Estimates from a network trained on simulations for materials that may not exist (not calculations):

With ML-r2SCAN+rVV10, we obtain for monoclinic BaRuY (#12) an enthalpy of formation of -0.06 eV per atom.
With ML-r2SCAN+rVV10, we obtain for BL ZrHfSe4 (remark: this method failed a lab check) a work of adhesion (Wad) of 0.285 J m-2.
Calculations on trigonal lithium vanadium disulfide (#157) with ML-DFT (r2SCAN) yield a high-frequency dielectric constant ε∞ (r2SCAN) of 10.4.
With ML-r2SCAN+U, we obtain for orthorhombic AgAlF8Zn2 (#65) a conduction-band effective mass of 0.51 m0.
With ML-r2SCAN with HSE06 band edges, we obtain for 4H-SiC(0001) with a Ti5Sn3 overlayer (remark: this method failed a lab check) a Schottky barrier to the conduction band of 0.90 eV.
Calculations on monoclinic Ca2CdF8Sn (#10) with ML-DFT (r2SCAN) yield a valence-band hole effective mass of 2.42 m0.
With ML-r2SCAN+rVV10, we obtain for a-Ge0.46Se0.26Sb0.16Te0.12 (remark: a learned potential made the glass) a mass density (ρ) of 5.25 g/cm³.
Calculations on a crystalline IrNi/zirconia stack with ML-DFT (r2SCAN) (remark: a learned potential made the glass) yield an unrelaxed interfacial separation energy per unit area of 1.62 J m-2.
With ML-r2SCAN+rVV10, we obtain for a hexagonal lanthanum(0001)/cubic ceria(111) stack (remark: this method failed a lab check) an ideal work of separation (W_sep) of 2.49 J m-2.
Calculations on zinc oxide (0001) with a Nb3In overlayer with ML-r2SCAN with HSE06 band edges (remark: this method failed a lab check) yield a Schottky barrier to the conduction band of -0.55 eV.
With ML-DFT (r2SCAN), we obtain for a neutral Ga vacancy (V_{Ga}) in tetragonal Au3Ga2Pt (#123) (Ga-rich regime) a formation energy of 0.15 eV.
With ML-r2SCAN+rVV10, we obtain for a β-SiB3(010)/chalcopyrite silver gallium telluride (110) stack (remark: this method failed a lab check) an ideal work of separation (W_sep) of 1.61 J m-2.
With ML-DFT (r2SCAN), we obtain for O-terminated diamond(111) with a zinc overlayer an interfacial energy of -2.92 J m-2.
With ML-r2SCAN+rVV10, we obtain for monoclinic Bi2Cs2NpS6 (#12) an estimated electronic band gap of 1.44 eV.
Calculations on monoclinic CaTe4Y2 (#10) with ML-hybrid DFT (HSE06) yield an electronic part of the relative permittivity (εel) of 6.93.
Calculations on amorphous Sn66P34 oxide with ML-r2SCAN+rVV10 (remark: a learned potential made the glass) yield a formation energy relative to the pure elements of -1.94 eV per atom.
Calculations on the (10-11) face of rhombohedral BaIn12Pd6 (#166) with ML-RPBE yield a RPBE-calculated adsorption energy E_ads for CH3 of 0.92 eV.
With ML-r2SCAN+rVV10 on a learned potential's paths, we obtain for N_{i} migration in tetragonal AlLa2NO3 (#107) (ion charge: 3, path: the easiest) an Em of 0.88 eV.
Calculations on tetragonal Hf3Mg (#139) with ML-r2SCAN+rVV10 yield a bulk elastic modulus of 89 GPa.
With ML-DFT (r2SCAN), we obtain for triclinic Au3Pt7RhSi (#2) an estimated electronic band gap of 0.00 eV.
With ML-r2SCAN and HSE06, we obtain for rhombohedral AlFeS7Y3 (#166) a static k value of 15.8.
Calculations on Fdd2 Ag2O3(010) on I-43d Bi4Si3O12(100) with ML-r2SCAN+rVV10 (remark: this method failed a lab check) yield an ideal work of separation (W_sep) of 1.21 J m-2.
Calculations on cubic iron(100)/Nowotny–Juza lithium zinc nitride (110) with ML-r2SCAN+rVV10 with HSE06 band edges (remark: this method failed a lab check) yield a Schottky barrier to the conduction band of 0.29 eV.
Calculations on orthorhombic O10P2SrV2 (#43) (calculated at 300 K) with ML-r2SCAN+U yield an isotopically pure lattice thermal conductivity of 4.2 W/(m·K).